Estimates, from a fitted model

ML-estimated band gap [eV]
PtTi<sub>3</sub>Ca<sub>4</sub>O<sub>12</sub> = 2.3
Ag<sub>1.88</sub>Na<sub>0.12</sub>ZnSnS<sub>4</sub> = 2.0
P-1 SbGaTe4 = 0.51
Zn<sub>0.998</sub>La<sub>0.002</sub>O = 3.3
La3GaCuS7 = 2.5
Nb<sub>2</sub>SI<sub>2</sub>O<sub>11</sub> = 3.0
Cs<sub>0.5</sub>Rb<sub>0.5</sub>SmZnTe<sub>3</sub> = 1.7
HgK<sub>2</sub>H<sub>4</sub>Se<sub>2</sub>O<sub>2</sub> = 2.4
SbCrS = 0.47
DyRbSe<sub>2</sub> = 3.0
Dy<sub>3</sub>Al<sub>0.5</sub>Si<sub>0.8</sub>Sn<sub>0.2</sub>S<sub>7</sub> = 2.5
Ca0.2Ga0.7Sb0.8Te0.3 = 0.60
Ca<sub>1.3</sub>Y<sub>1.7</sub>Te<sub>4</sub> = 1.7
LaN<sub>0.9999</sub>C<sub>0.0001</sub> (F-43m, No. 216) = 1.4
Cs6Rb6Mn9CdTe16 = 2.1
SnCr<sub>2</sub>O<sub>3</sub>F<sub>2</sub> = 2.1